Machine-learning estimates, not calculations

[ML-r2SCAN+rVV10] cubic HoRh(100)/cubic nickel monoaluminide (110) interface: work per unit area to separate the interface into two free surfaces = 3.6 J/m²
[ML-r2SCAN+rVV10] monoclinic Ni3Sn4(001)/orthorhombic rubidium trisulfide (110) interface (remark: this method failed a lab check: work of separation): work per unit area to separate the interface into two free surfaces = 0.6 J/m²
[ML-r2SCAN+rVV10] cubic YRh2(100)/orthorhombic zirconium monogermanide (010) interface: work per unit area to separate the interface into two free surfaces = 3.1 J/m²
[ML-r2SCAN+rVV10] tetragonal Ta2Se(001)/hexagonal lutetium(10-11) interface: work per unit area to separate the interface into two free surfaces = 1.8 J/m²
[ML-r2SCAN+rVV10] orthorhombic FeAl3Si2(001)/monoclinic titanium monoxide (20-1) interface: work per unit area to separate the interface into two free surfaces = 2.1 J/m²
[ML-r2SCAN+rVV10] hexagonal aluminum diboride (0001)/cubic sodium oxide (111) interface (remark: this method failed a lab check: work of separation): work per unit area to separate the interface into two free surfaces = 0.6 J/m²
[ML-r2SCAN+rVV10] hexagonal titanium(10-10)/hexagonal lithium nitride (11-20) interface (remark: this method failed a lab check: work of separation): work per unit area to separate the interface into two free surfaces = 2.9 J/m²
[ML-r2SCAN+rVV10] orthorhombic scandium monogermanide (001)/tetragonal yttrium tetraboride (110) interface: work per unit area to separate the interface into two free surfaces = 3.1 J/m²
[ML-r2SCAN+rVV10] I4/mmm Ba2ZrO4(001) on P-3m1 SrZn2P2(0001): work per unit area to separate the interface into two free surfaces = 0.8 J/m²
[ML-r2SCAN+rVV10] lanthanum(001) in contact with lanthanum indate (001) (remark: this method failed a lab check: a work of adhesion's change between two substrates): reversible work per unit area to separate the interface into two free surfaces = 3.1 J/m²
[ML-r2SCAN+rVV10] Pm-3n Mo3Ge(111) on Pnma PtGe(011): work per unit area to separate the interface into two free surfaces = 3.6 J/m²
[ML-r2SCAN+rVV10] tungsten(110) [Pm-3n]/hexagonal aluminum nitride (10-10) interface (remark: this method failed a lab check: work of separation): work per unit area to separate the interface into two free surfaces = 2.8 J/m²
[ML-r2SCAN+rVV10] tetragonal Ti5Te4(110)/tetragonal manganese(II) fluoride (110) interface (remark: this method failed a lab check: work of separation): work per unit area to separate the interface into two free surfaces = 0.7 J/m²
[ML-r2SCAN+rVV10] cubic erbium antimonide (100)/hexagonal tungsten disulfide (0001) interface (remark: this method failed a lab check: work of separation): work per unit area to separate the interface into two free surfaces = 0.4 J/m²
[ML-r2SCAN+rVV10] cubic iron(II,III) oxide (111)/cubic HoTl(111) interface: work per unit area to separate the interface into two free surfaces = 3 J/m²
[ML-r2SCAN+rVV10] cubic LaMg2(100)/hexagonal LiPd(10-10) interface: work per unit area to separate the interface into two free surfaces = 2.8 J/m²
[ML-r2SCAN+rVV10] hexagonal magnesium(10-10)/tetragonal Ir3Si(001) interface: work per unit area to separate the interface into two free surfaces = 3.8 J/m²
[ML-r2SCAN+rVV10] cubic ThGe(100)/cubic tantalum nitride (100) interface: work per unit area to separate the interface into two free surfaces = 2 J/m²
[ML-r2SCAN+rVV10] monoclinic molybdenum ditelluride (001)/hexagonal NbAu2(10-10) interface: work per unit area to separate the interface into two free surfaces = 1.8 J/m²
[ML-r2SCAN+rVV10] Pnma PtSi(100) on Pmn21 Cu2MgSiS4(010) (remark: this method failed a lab check: work of separation): work per unit area to separate the interface into two free surfaces = 1.1 J/m²
[ML-r2SCAN+rVV10] tetragonal NbPd3(112)/tetragonal silver indium selenide (101) interface (remark: this method failed a lab check: work of separation): work per unit area to separate the interface into two free surfaces = 2 J/m²
[ML-r2SCAN+rVV10] P63/mmc Hf3Al3C5(0001) on P63/mmc Ru2B3(10-10): work per unit area to separate the interface into two free surfaces = 3.6 J/m²
[ML-r2SCAN+rVV10] yttrium(0001) in contact with lanthanum oxyorthosilicate (100) (remark: this method failed a lab check: a work of adhesion's change between two substrates): reversible work per unit area to separate the interface into two free surfaces = 1.4 J/m²
[ML-r2SCAN+rVV10] hexagonal ruthenium(10-10)/orthorhombic niobium monoboride (010) interface: work per unit area to separate the interface into two free surfaces = 5.7 J/m²
[ML-r2SCAN+rVV10] tungsten(110) in contact with titanium monosilicide (110) (remark: this method has passed no lab check, and failed one on pairs that react): reversible work per unit area to separate the interface into two free surfaces = 3.9 J/m²
[ML-r2SCAN+rVV10] cubic LaZn(111)/cubic NbIr3(100) interface: work per unit area to separate the interface into two free surfaces = 4 J/m²
[ML-r2SCAN+rVV10] Fm-3m LaMg3(100) on Fm-3m GeTe(100) (remark: this method failed a lab check: work of separation): work per unit area to separate the interface into two free surfaces = 1.8 J/m²
[ML-r2SCAN+rVV10] hexagonal aluminum nitride (11-20)/cubic beryllium telluride (110) interface: work per unit area to separate the interface into two free surfaces = 0.8 J/m²
[ML-r2SCAN+rVV10] cubic SrPd2(111)/monoclinic Pd5B2(100) interface: work per unit area to separate the interface into two free surfaces = 2.7 J/m²
[ML-r2SCAN+rVV10] tetragonal tin(110)/hexagonal cobalt(10-10) interface: work per unit area to separate the interface into two free surfaces = 2.8 J/m²
[ML-r2SCAN+rVV10] cubic VRh3(111)/orthorhombic lanthanum ferrite (110) interface (remark: this method failed a lab check: work of separation): work per unit area to separate the interface into two free surfaces = 2 J/m²
[ML-r2SCAN+rVV10] cadmium(0001) in contact with lanthanum indate (001) (remark: this method failed a lab check: a work of adhesion's change between two substrates): reversible work per unit area to separate the interface into two free surfaces = 0.7 J/m²